Machine-learning estimates, not calculations

We ran ML-HSE06 on the (Li_Hf–Li_Hf) defect complex in polar orthorhombic HfO2 (Pca21) and found that its pairing energy (positive if bound) for Li_Hf^{0} + Li_Hf^{+} → (Li_Hf-Li_Hf)^{+} is 1.64 eV. When Li on Ga's site next to Na on Ga's site in InGaZnO4 (P2/m) (an ordered alloy) is calculated with surrogate HSE06, the pairing energy (positive if bound) for n-type limit, EF = Ec is -1.58 eV.